These calculated values have been blurred a little, so none is exact

{"formula": "cubic Sc2O3", "sg": "Ia-3", "case": "Mg on Sc's site next to Zr on Sc's site", "xc": "approximate HSE06", "remark": "the host may rearrange around Mg_Sc(+1)", "binding energy (positive if they attract) (Fermi level at the host's own trapped hole's level) [eV]": -0.62}
{"formula": "bulk 2H-WS2", "case": "sulfur vacancy beside carbon substituting for sulfur", "xc": "approximate HSE06", "fixed-charge binding energy (q = 0) [eV]": 1.02}
{"formula": "zinc-blende ZnSe", "case": "N on Se's site next to a vacancy of Zn", "xc": "approximate HSE06", "remark": "the host may rearrange around N_Se–v_Zn(0); N_Se–v_Zn can rearrange into a lower defect", "neutral complex dissociation energy [eV]": 0.71}
{"formula": "rutile GeO2", "case": "As substituting for Ge next to a Ga atom occupying a Ge site", "xc": "approximate HSE06", "neutral binding energy [eV]": 3.5}
{"formula": "β-Si3N4", "case": "interstitial O atom next to one Al atom in place of a host Si atom", "xc": "approximate HSE06", "charge-neutral pair binding energy [eV]": 0.78}
{"formula": "o-HfO2", "sg": "Pca21", "case": "La on Hf's site next to Zr on Hf's site", "xc": "approximate HSE06", "binding energy (positive if they attract) (La_Hf(0) + Zr_Hf(0) → La_Hf–Zr_Hf(0)) [eV]": -0.05}
{"formula": "β-Ga2O3", "case": "1NN complex of one In atom in place of a host Ga atom with the Be_Ga substitutional defect", "xc": "approximate HSE06", "neutral complex dissociation energy [eV]": -0.04}
{"formula": "silicon", "case": "As_Si-F_i complex", "xc": "approximate HSE06", "binding energy (positive if they attract) (between neutral defects) [eV]": 1.7}
{"formula": "w-AlN", "case": "Hf-on-Al substitution adjacent to the Y_Al substitutional defect", "xc": "approximate HSE06", "binding energy (Fermi level at the conduction band's bottom) [eV]": 0.43}
{"formula": "alpha-quartz SiO2", "case": "C_O-C_O pair", "xc": "approximate HSE06", "remark": "C_O–C_O(-2) has rearranged away from the named sites", "binding energy of the pair in charge state -2 [eV]": 1.82}
{"formula": "2H-MoS2", "case": "C on S's site next to Ti on Mo's site", "xc": "approximate HSE06", "binding energy (positive if they attract) (C_S(0) + Ti_Mo(-1) → C_S–Ti_Mo(-1)) [eV]": -0.06}
{"formula": "4H-SiC", "sg": "P63mc", "case": "Ti at a Si site next to interstitial H", "xc": "approximate HSE06", "binding energy (positive if they attract) (Ti_Si(0) + H_i(-1) → Ti_Si–H_i(-1)) [eV]": 1.28}
{"formula": "wurtzite ZnO", "case": "interstitial Li with S on the O sublattice as its nearest neighbour", "xc": "approximate HSE06", "complex binding energy with E_F at mid-gap [eV]": 0.15}
{"formula": "monoclinic ZrO2", "sg": "P21/c", "case": "Sr on Zr's site next to Ta on Zr's site", "xc": "approximate HSE06", "pair binding energy at total charge -1 [eV]": 0.99}
{"formula": "zircon-type ZrSiO4", "case": "complex of lanthanum substituting for zirconium and yttrium substituting for zirconium", "xc": "approximate HSE06", "binding energy of the neutral pair [eV]": 0.08}
{"formula": "rock-salt MgO", "case": "Ti_Mg-H_i pair", "xc": "approximate HSE06", "binding energy (positive if they attract) (Ti_Mg(+1) + H_i(-1) → Ti_Mg–H_i(0)) [eV]": 1.49}
{"formula": "HfSiO4", "sg": "I41/amd", "case": "nearest-neighbor pair of a H atom at an interstitial site and an Y_Hf substitution", "xc": "approximate HSE06", "binding energy (positive if they attract) (Y_Hf(-1) + H_i(-1) → Y_Hf–H_i(-2)) [eV]": -0.55}
{"formula": "α-Al2O3", "case": "single H interstitial immediately neighbouring the O interstitial", "xc": "approximate HSE06", "remark": "the host may rearrange around H_i–O_i(+3); the host may rearrange around O_i(+2)", "binding energy of the +3 complex [eV]": 0.23}
{"formula": "cubic GaAs", "case": "Te at a site normally held by As paired with an interstitial H atom at nearest-neighbour distance", "xc": "approximate HSE06", "binding energy (attraction positive) for Te_As(+1) + H_i(+1) → Te_As–H_i(+2) [eV]": -0.31}
{"formula": "bulk hexagonal BN", "case": "Be on B's site next to a vacancy of N", "xc": "approximate HSE06", "E_B (neutral) [eV]": 5.79}
{"formula": "α-GaN", "case": "Cd-on-Ga substitution next to Li at an interstitial site", "xc": "approximate HSE06", "equilibrium binding energy at the valence band's top [eV]": 0.53}
{"formula": "2H-WSe2", "sg": "P63/mmc", "case": "first-neighbour pair formed by the H interstitial and Mo occupying one W site", "xc": "approximate HSE06", "binding energy associated with Mo_W(0) + H_i(+1) → Mo_W–H_i(+1) [eV]": 0.05}
{"formula": "diamond", "case": "Mg substituting for C paired with the C monovacancy at nearest-neighbour distance", "xc": "approximate HSE06", "remark": "Mg_C–v_C(-3) may not be converged", "charge-conserving binding energy for Mg_C(-2) + v_C(-1) → Mg_C–v_C(-3) [eV]": 6.83}
{"formula": "hexagonal La2O3", "sg": "P-3m1", "case": "N on the O site beside a F_O substitution", "xc": "approximate HSE06", "reaction energy gain for F_O(+1) + N_O(-1) → F_O–N_O(0) [eV]": 0.58}